Q: What does ML-hybrid DFT (HSE06) give for CsC<sub>2</sub>AsH<sub>6</sub>Se<sub>2</sub> (C2/c, no. 15)?
A: The estimated band gap E<sub>g</sub> is 3.4 eV.